Estimates, from a fitted model

For each compound: ML-estimated Young modulus [GPa]; ML-estimated θ_D [K]
BaSO3: 62, 295
V₂Ge₀.₃₉As₀.₆₁C: 270, 551
Al2(CoGe)3: 190, 447
Ba₂GdO₆P: 150, 396
Ta₀.₉₅Cr₀.₀₅N₀.₉₈: 460, 457
Ag0.96Pd0.04: 90, 233
Ca₅MnSn₃ (space group P6₃/mcm): 63, 256
Ni₀.₁₆Cu₀.₈₄: 150, 363
CGaNTi₃ (space group P6₃/mmc): 310, 660
Sr(HO)2: 48, 337
Ta₀.₂Nb₀.₈B₂: 538, 782
HfTaV: 110, 198
B₅CoDy: 360, 719
NSnZn₃ (space group Pm3̄m): 71, 239
Ta₀.₃₇Cu₀.₆₃ (space group P6₃/mmc): 190, 316
Ti₀.₇₆Hf₀.₂₄N: 440, 681
MoN₃Y: 140, 421
AgO₁₂Sn₂V₃: 100, 388
Hf8Si3Sn5: 170, 291
CaNbO₇TeY: 110, 385
Hf0.1Ta0.9C0.94: 508, 586
GeSi₂Zr₃ (space group P6₃/mmc): 230, 484
Ta0.2Mo0.8: 320, 409
MgTi₀.₉₆Fe₀.₀₄Pt₂Sb₂: 130, 269
AlBe₄Sb₁₂: 78, 265
Fe0.675Cu0.325: 150, 380
Ti₀.₅₄V₀.₄₆C: 480, 900
Li₂O₂Zn (space group P2₁/c): 130, 582
CGaTi₃: 250, 556
CuH₅K₃Nb₃: 56, 274
Sr2YCu3O7: 170, 444
S₇Si₂Y₂: 65, 316